The copper–palladium anti-site defect pair in CuPd$_{4}$Ba$_{2}$Sb$_{3}$ in #115 (charge: 0) was studied in ML-DFT-r2SCAN, where its energy to exchange two nearby atoms equals 0.19 eV.

Within ML-DFT-r2SCAN, In and Y on each other's sites in Y2In in I4/mmm (charge: 0) is found to have an energy to exchange two nearby atoms of 1.77 eV.

Within ML-DFT-r2SCAN, the iridium–nickel anti-site defect pair in IrNi$_{3}$Fe$_{4}$ in #139 (charge: 0) is found to have an energy to exchange two nearby atoms of -0.06 eV.

Te and Be on each other's sites in BeTe in F-43m (charge: 0) was studied in ML-r2SCAN+rVV10, where its energy to exchange two nearby atoms equals 7.91 eV.

Within ML-DFT-r2SCAN, the boron–manganese anti-site defect pair in MnB$_{4}$ in #58 (charge: 0) is found to have an energy to exchange two nearby atoms of 5.09 eV.

The mercury–beryllium anti-site defect pair in HgBe$_{4}$S$_{5}$ in #160 (charge: 0) was studied in ML-DFT-r2SCAN, where its energy to exchange two nearby atoms equals -0.10 eV.

In and Sn on each other's sites in Co2InSnO6 in R3 (charge: 0) was studied in ML-r2SCAN+U, where its energy to exchange two nearby atoms equals 0.19 eV.

The fluorine–indium anti-site defect pair in InFSe$_{3}$ in #162 (charge: 0) was studied in ML-r2SCAN+rVV10, where its energy to exchange two nearby atoms equals 2.78 eV.

The manganese–zinc anti-site defect pair in ZnMn$_{3}$N in #221 (charge: 0) was studied in ML-DFT-r2SCAN, where its energy to exchange two nearby atoms equals 1.66 eV.

Within ML-DFT-r2SCAN, the calcium–beryllium anti-site defect pair in Be$_{7}$CaO$_{8}$ in #148 (charge: 0) is found to have an energy to exchange two nearby atoms of 3.32 eV.

The silicon–cadmium anti-site defect pair in ordered Hg$_{0.5}$Cd$_{0.5}$SiAs$_{2}$ in #82 (charge: 0) was studied in ML-DFT-r2SCAN, where its energy to exchange two nearby atoms equals 1.28 eV.

Si and Sb on each other's sites in SiSbSe3 in R-3 (charge: 0) was studied in ML-r2SCAN+rVV10, where its energy to exchange two nearby atoms equals 1.67 eV.

Within ML-DFT-r2SCAN, the boron–platinum anti-site defect pair in Pt$_{3}$MnB in #221 (charge: 0) is found to have an energy to exchange two nearby atoms of 3.04 eV.

Within ML-DFT-r2SCAN, the lithium–yttrium anti-site defect pair in YLiSeS in #160 (charge: 0) is found to have an energy to exchange two nearby atoms of 1.03 eV.

The scandium–nickel anti-site defect pair in Ga$_{16}$Ni$_{3}$Sc$_{4}$ in #123 (charge: 0) was studied in ML-DFT-r2SCAN, where its energy to exchange two nearby atoms equals 2.08 eV.

The aluminum–fluorine anti-site defect pair in F$_{2}$AlO$_{2}$N in #36 (charge: 0) was studied in ML-DFT-r2SCAN, where its energy to exchange two nearby atoms equals 8.49 eV.